Machine-learning estimates, not calculations

surrogate HSE06 run on low quartz (SiO2), single Ga atom replacing Si with a single Na atom replacing Si as its nearest neighbour (remark: shallow levels aren't counted) finished: distance of the -1/-2 level below the conduction band = 4.77 eV
ML-HSE06 run on 4H-SiC, Bi_Si-V_Si pair finished: binding energy (positive if they attract) (Bi_Si(+1) + v_Si(-2) → Bi_Si–v_Si(-1)) = 1.81 eV
ML-predicted HSE06 run on HfZrO4 [Pc], nearest-neighbour pair of W substituting for Zr and the Ge-on-Hf substitution, an ordered alloy finished: charge-conserving binding energy for Ge_Hf(-2) + W_Zr(-3) → Ge_Hf–W_Zr(-5) = -0.47 eV
ML-r2SCAN run on ZnS [F-43m], W on interstitial sites [+1], zinc-blende finished: energy barrier for diffusion (excluding formation) = 0.89 eV
ML-HSE06 run on h-BN [P63/mmc], complex of chlorine substituting for nitrogen and a La_B substitution finished: association energy for Cl_N(+1) + La_B(0) → Cl_N–La_B(+1) = 2.47 eV
ML-estimated HSE06 run on wurtzite AlN [P63mc], interstitial Ni beside a Be interstitial finished: stabilization energy of the pair in Be_i(+2) + Ni_i(0) → Be_i–Ni_i(+2) = 0.43 eV
ML-HSE06 run on zinc-blende BAs, Mg_B-V_As pair finished: binding energy (attraction positive) for Mg_B(-1) + v_As(0) → Mg_B–v_As(-1) = 2.01 eV
ML-predicted r2SCAN run on GaSb [F-43m], Ba on the Ga site paired with a Ga vacancy with charge +2, zinc-blende finished: diffusion barrier = 2.07 eV
ML-predicted HSE06 run on rutile SnO2 [P42/mnm], Al on Sn's site next to interstitial Ni (remark: shallow levels aren't counted) finished: +2/+1 charge-state transition energy above the VBM = 0.56 eV
ML-predicted HSE06 run on monoclinic HfO2 [P21/c], complex of Lu substituting for Hf and a N_O substitution (remark: shallow levels aren't counted) finished: thermodynamic +1/-2 level above the valence band = 2.08 eV
estimated HSE06 run on anatase (TiO2), Ba_Ti-Ti_i pair finished: binding energy for E_F pinned at mid-gap = 1.11 eV
surrogate HSE06 run on wurtzite GaN, Fe interstitial next to Nb at a site normally held by Ga (remark: shallow levels aren't counted) finished: transition level above valence band (+4/+3) = 0.16 eV
ML-HSE06 run on α-Al2O3 [R-3c], lutetium replacing an aluminum atom next to tungsten on the aluminum site (remark: shallow levels aren't counted) finished: transition level below conduction band (+2/+1) = 4.72 eV
ML-estimated HSE06 run on monoclinic ZrO2, sodium on the zirconium site beside an Al_Zr substitution finished: complex binding energy, Al_Zr(0) + Na_Zr(-1) → Al_Zr–Na_Zr(-1) = 1.3 eV
estimated HSE06 run on β-Ga2O3 [C2/m], interstitial Cr atom next to the V_Ga defect finished: binding energy (positive if they attract) (v_Ga(-1) + Cr_i(+3) → v_Ga–Cr_i(+2)) = 4.19 eV
surrogate HSE06 run on C [Fd-3m], nearest-neighbor pair of Se on the C site and P at a C site finished: binding energy for all-neutral constituents = 0.8 eV